Neural-network predictions for known or invented materials.

With ML-r²SCAN, we obtain for S in Cu at 700 K a GB segregation free energy of -0.96 eV. With ML-r²SCAN, we obtain for Zn in Al at 650 K a GB segregation free energy of -0.16 eV. With ML-r²SCAN, we obtain for the Mg impurity in W at T = 400 K a GB segregation free energy of -0.85 eV. Calculations on the Rh impurity in Ni at T = 850 K with ML-r²SCAN yield a GB segregation free energy of -0.24 eV. Calculations on the I impurity in Cu at T = 400 K with ML-r²SCAN yield a GB segregation free energy of -1.32 eV. Calculations on Mg in Cu at 550 K with ML-r²SCAN yield a GB segregation free energy of -0.47 eV. With ML-r²SCAN, we obtain for Ba in Ag at 600 K a GB segregation free energy of -1.36 eV. Calculations on Sb in Cu at 700 K with ML-r²SCAN yield a GB segregation free energy of -0.72 eV.